Rough figures, taken from calculations and perturbed at random.

Our approximate HSE estimate of the relative energy (N site in bulk-like In₀.₂₅Ga₀.₇₅N vs. main interface site) for substitutional S on the N site at the In₀.₂₅Ga₀.₇₅N/GaN(0001) interface (2.85×10¹⁴ cm⁻²) is 0.13 eV.
Modelling a MoSSe/WSi₂N₄ heterobilayer with approximate r2SCAN+rVV10 with HSE06 band edges, one finds that the band offset CBM(MoSSe) − CBM(WSi₂N₄) is -1.03 eV.
Based on approximate r2SCAN+rVV10 with HSE06 band edges, the band offset CBM(Mg(OH)₂) − CBM(PbFI) for a Mg(OH)₂/PbFI heterobilayer is estimated at about 3.69 eV.
The entry for a PtTeSe/PtSeTe heterobilayer (remark: this method failed a lab check: barrier for holes) records the approximate r2SCAN+rVV10 with HSE06 band edges band offset VBM(PtSeTe) − VBM(PtTeSe) as about 0.03 eV.
The approximate r2SCAN (VASP, relaxed, force limit: 0.01, spin orbit: False) value of the segregation energy E_seg from the bulk for the Sb-on-Si defect in atomic layer 5 (site 1, next to 4 Si atoms) of the Si/amorphous Mo₀.₃₃Si₀.₆₇ junction, sample 3 is about -0.2 eV.
Modelling P3121 Te(10-10) on R-3m BaGeF6(01-12) with approximate r2SCAN+rVV10 with HSE06 band edges, one finds that the band offset CBM(Te) − CBM(BaGeF₆) is -2.2 eV.
The entry for diffusion of interstitial Li in GaP (F4̄3m, no. 216, zinc-blende, q=+1) records the approximate r²SCAN energy barrier for three-dimensional migration as about 0.30 eV.
For diffusion of interstitial Sb in InP (F4̄3m, no. 216, zinc-blende, q=+3), the energy barrier for three-dimensional migration expected from approximate r²SCAN is about 0.8 eV.
Approximate r²SCAN puts the energy with respect to the main interfacial site when replacing germanium in the first atomic layer of Si₀.₂₅Ge₀.₇₅ for substitutional B on Ge or Si sites at the Ge/Si₀.₂₅Ge₀.₇₅(001) interface (1.59×10¹⁴ cm⁻²) (remark: the alloy is an ordered stand-in) at about 0.02 eV.
The approximate r²SCAN result for the Em along [1 1̄ 1] of diffusion of interstitial Cl in Y₃Al₅O₁₂ (Ia3̄d, no. 230, garnet, q=-1) (remark: In r2SCAN a form with the displaced host atom further from the guest, or the host further rearranged, lies up to 0.7 eV below the lowest compact form) is 1.46 eV.
As for Co3Al on amorphous Al2O3 (remark: a learned potential made the glass), the work of separation with slabs frozen at the interface geometry with approximate r²SCAN comes out at about 1.44 J/m2.
